Neural-network predictions (not calculations).

Crystal & Space group & Functional & Predicted band gap [eV] \\
\hline
Ag₈AsGa₇O₁₆ & No. 1 & ML-HSE & 1.6 \\
Lu₃Ga₅O₁₂ garnet & - & ML-PBE0 & 6.0 \\
Bi2MnV2O8(OH) & P21/m & ML-HSE & 2.8 \\
Lu₂O₂CN₂ & No. 164 & ML-DD-r2SCANH with spin-orbit coupling & 6.3 \\
Cr2WO8 & Cm & ML-HSE & 2.4 \\
MoRuBaO₆ & No. 112 & ML-HSE & 2.1 \\
Ac₂LiSbO₆ & No. 63 & ML-HSE & 5.3 \\
MnRbSi₇I₁₄O₇F₃ & No. 52 & ML-HSE & 3.9 \\